This document contains no calculations or measurements, only machine-learned estimates of what each named method would give. Some random noise has been added.

In surrogate DFT-HSE06, the pairing energy (positive = bound) for neutral defects associated with the complex formed by substitutional Ga and substitutional H in cubic C (Fd-3m, #227) is about 5.20 eV.
Method: surrogate DFT-HSE06; property: sequential binding energy (energy with which the preformed neutral cluster holds one further neutral interstitial); structure: interstitial sulfur added to a vacancy decorated with four Be on adjacent substitutional sites in Si; value: about 5.72 eV.
The surrogate DFT-r2SCAN functional places the segregation energy (final minus initial energy as the dopant leaves the semiconductor interior for the best interface site) for sulfur at an interstitial site at the interface between GdSi₂ and Ge(001) (remark: an idealized interface) at -4.4 eV.
The segregation energy per dopant atom obtained with surrogate DFT-r2SCAN for selenium occupying one Si site at the interface that SiGe(001) forms with Cr₃Ge (remark: an idealized interface) is about -2.3 eV.
